Estimated by a model fitted to DFT

When a film of WC(11-20) (P-6m2) on LaRhO3(110) (Pnma) is calculated with ML-predicted r2SCAN+rVV10 (remark: this method failed a lab check: work of separation), the interfacial work of separation is 4 J m-2.

We ran ML-predicted r2SCAN+rVV10 on a film of La2Pd2O5(100) (P42/m) on MgAl2C2(0001) (P-3m1) and found that its interfacial work of separation is 1.31 J m-2.

When a film of Ta2GaC(0001) (P63/mmc) on CeO2(110) (Fm-3m) is calculated with ML-predicted r2SCAN+rVV10 (remark: this method failed a lab check: work of separation), the interfacial work of separation is 2.97 J m-2.

When a film of Ru(10-11) (P63/mmc) on ZnSnF6(01-12) (R-3) is calculated with ML-predicted r2SCAN+rVV10 (remark: this method failed a lab check: work of separation), the interfacial work of separation is 0.7 J m-2.

We ran ML-predicted r2SCAN+rVV10 on a film of Ag2BaSnS4(001) (I222) on HfZrO4(001) (P21) [ferroelectric hafnia (100)] and found that its interfacial work of separation is 0.72 J m-2.

We ran ML-predicted r2SCAN+rVV10 on a film of Cr3C2(001) (Pnma) on Ta(110) (Im-3m) and found that its interfacial work of separation is 5.69 J m-2.

When Pd(001) on B-ended HfB2(0001) (aluminium diboride structure) is calculated with ML-predicted r2SCAN+rVV10 (remark: this method has passed no lab check, and failed one on pairs that react), the interfacial work of separation is 4.59 J m-2.

When a film of Cr3C2(001) (Pnma) on TiN(100) (Fm-3m) is calculated with ML-predicted r2SCAN+rVV10, the interfacial work of separation is 2.64 J m-2.

We ran ML-predicted r2SCAN+rVV10 on a film of CrO2(100) (P42/mnm) on TiB2(10-12) (P6/mmm) and found that its interfacial work of separation is 3.96 J m-2.

When a film of SnS2(0001) (P-3m1) on MgCN2(01-12) (R-3m) is calculated with ML-predicted r2SCAN+rVV10, the interfacial work of separation is 0.34 J m-2.

When a film of LaPb3(111) (Pm-3m) on Mg2Si(111) (Fm-3m) is calculated with ML-predicted r2SCAN+rVV10 (remark: this method failed a lab check: work of separation), the interfacial work of separation is 0.84 J m-2.

We ran ML-predicted r2SCAN+rVV10 on P63/mmc AlTi4N3(0001) on R-3m RbTmS2(0001) (remark: this method failed a lab check: work of separation) and found that its interfacial work of separation is 0.4 J m-2.